# Approximate values from a learned model for materials that may not exist

We ran ML-r2SCAN and r2SCAN+rVV10 on Ge₆Te₂SeS₃ [C222₁] and found that its static dielectric constant κ is 33.
We ran ML-r2SCAN and r2SCAN+rVV10 on O4Te3Se [R3m] and found that its static dielectric constant κ is 27.